Output of a DFT surrogate for materials that may not exist (not simulated directly).

ML-r2SCAN+rVV10 with HSE06 band edges gives rhombohedral ZnPtF6(01-12) contacted by tetragonal TiSb2(112) (remark: this method failed a lab check) an electron barrier of 0.9 eV.
ML-r2SCAN with HSE06 band edges predicts that a F substitutional on O in CaSi(BO3)2 (R-3) (in the growth limit that most favours this defect) (remark: further charges may be stable) has a formation energy with Fermi level in mid gap of 1.2 eV.
ML-r²SCAN predicts that Ti4NbPt5 (P4/mmm) has a bulk modulus of 217 GPa.
ML-r²SCAN predicts that Sc5CoRu4 (P4/mmm) has a plasma frequency of 5.4 eV.
ML-r²SCAN gives Ca2Nb4Al6Ga2C7 (Fd-3m) an energy of formation of -0.4 eV per atom.
ML-r²SCAN gives a dilute Ag solute in Pd (Fm-3m) a heat of solution from its element of 0.0 eV.
ML-r²SCAN predicts that a dilute Ag dopant in rhenium (P63/mmc) has a heat of solution from its element of 1.8 eV.
ML-HSE06 with spin–orbit coupling predicts that the In0.8125Ga0.1875As–Al0.9375Ga0.0625As0.5625Sb0.4375 heterointerface, pseudomorphic on AlSb(001) (remark: this method failed a lab check) has a hole barrier from the first layer into the second of 0.0 eV.
ML-r²SCAN predicts that YZr2Rh (Immm) has a resistivity at 300 K of 31 μΩ cm.
ML-r2SCAN+U on a learned potential's paths predicts that O vacancy diffusion in Bi4FeAl3O12 (R3c) (ion charge: -2, path: the easiest) has a migration barrier of 0.7 eV.
ML-r²SCAN predicts that a dilute W solute in Y (P63/mmc) has a heat of solution from its element of 1.9 eV.
ML-r2SCAN+rVV10 gives trigonal BiPO4(10-10) covered by tetragonal In(110) (remark: this method failed a lab check) a work of separation of 0.5 J/m².
ML-r²SCAN predicts that a (10-13) slab of Zr3P2N (P-3m1) has a work function of 3.5 eV.
ML-r2SCAN with HSE06 band edges gives Ge(001) with a Ti3SiC2 overlayer (remark: this method failed a lab check) an electron barrier of 0.5 eV.
ML-r2SCAN+rVV10 gives tetragonal MgAs4(101) covered by rhombohedral NaInSe2(11-20) (remark: this method failed a lab check) a work of separation of 0.6 J/m².
ML-HSE06 with spin–orbit coupling predicts that the Al0.25Ga0.75Sb–GaSb heterointerface, pseudomorphic on AlAs(001) (remark: this method failed a lab check) has an electron barrier from the first layer into the second of 0.1 eV.